Surrogate-model predictions for known or invented materials

ML-r2SCAN gives triclinic Ba3Mg3GeO8 [P1] an ionic permittivity of 9.7. ML-r²SCAN and HSE06 predicts that triclinic Ca2Gd3Re3Sn2O18 [P-1] has an ionic permittivity of 17.1. ML-r2SCAN gives monoclinic Na6H5F [C2/m] an ionic permittivity of 4.9. ML-r²SCAN and r²SCAN+rVV10 gives trigonal AlAsS3 [P-31m] an ionic permittivity of 14.1. ML-r2SCAN predicts that C24H24O2S6 [P-1] has an ionic permittivity of 0.79. ML-r2SCAN gives orthorhombic LiSiB6 [Imma] an ionic permittivity of 4.39. ML-r²SCAN and r²SCAN+rVV10 predicts that orthorhombic GeAs2 [Pbam] has an ionic permittivity of 0.78. ML-r2SCAN predicts that orthorhombic Rb3CuGe4 (rubidium copper germanide) [Pmmn] has an ionic permittivity of 3.57. ML-r2SCAN gives rhombohedral Sc2(CN2)3 [R-3c] an ionic permittivity of 7.1. ML-r2SCAN gives trigonal Ba2HgO3 (barium mercury oxide) [P-3m1] an ionic permittivity of 8.0. ML-r²SCAN and r²SCAN+rVV10 gives orthorhombic Ba3As4 (barium arsenide) [Fdd2] an ionic permittivity of 6.7. ML-r2SCAN predicts that tetragonal CaAtSeF [P4/nmm] has an ionic permittivity of 11.0. ML-r²SCAN and r²SCAN+rVV10 predicts that monoclinic Cd2SO4 [P2/c] has an ionic permittivity of 8.0. ML-r2SCAN gives Rb2ZrGe2O7 [C2/c] an ionic permittivity of 7.4. ML-r²SCAN and r²SCAN+rVV10 gives trigonal Ba3S2Se [P-3m1] an ionic permittivity of 7.7. ML-r²SCAN and HSE06 predicts that monoclinic Cu3Al2(PO4)4 [P2_1/c] has an ionic permittivity of 3.85. ML-r²SCAN and r²SCAN+rVV10 gives monoclinic ThSe3 (thorium selenide) [P2_1/m] an ionic permittivity of 3.89. ML-r²SCAN+U+rVV10 and HSE06 predicts that hexagonal Rb3Fe2Cl9 (rubidium iron chloride) [P6_3/mmc] has an ionic permittivity of 3.88. ML-r2SCAN predicts that BaTiSiO5 [C2/c] has an ionic permittivity of 49. ML-r²SCAN and r²SCAN+rVV10 predicts that Ga3S7 [Cc] has an ionic permittivity of 3.10. ML-r²SCAN and r²SCAN+rVV10 predicts that monoclinic Cs2Cd5SnSe8 (cesium cadmium tin selenide) [C2/c] has an ionic permittivity of 5.8. ML-r²SCAN and r²SCAN+rVV10 predicts that orthorhombic HfSiSSe3 [Cmc2_1] has an ionic permittivity of 2.83. ML-r²SCAN and HSE06 predicts that TiCd6Cu2IrO12 [Cm] has an ionic permittivity of 11.7. ML-r2SCAN gives rhombohedral Cs4KLiIn2F12 [R-3m] an ionic permittivity of 5.5. ML-r²SCAN and HSE06 predicts that Ca2CuSi2O7 [P-421m] has an ionic permittivity of 7.5. ML-r²SCAN and r²SCAN+rVV10 predicts that Cu4PoTeBr12 [C2/m] has an ionic permittivity of 5.4. ML-r2SCAN predicts that tetragonal B2SbP [I-42d] has an ionic permittivity of 0.158. ML-r2SCAN gives orthorhombic ordered Ba0.5Sr1.5Ge [Pmc2_1] an ionic permittivity of 14.9. ML-r²SCAN and r²SCAN+rVV10 predicts that triclinic InPSe3S [P1] has an ionic permittivity of 3.17. ML-r2SCAN gives Ga7AlSe12 [P-1] an ionic permittivity of 3.70. ML-r2SCAN gives rhombohedral Al7S10 (aluminum sulfide) [R32] an ionic permittivity of 2.79. ML-r2SCAN gives RbMnO4 [Pnma] an ionic permittivity of 3.01.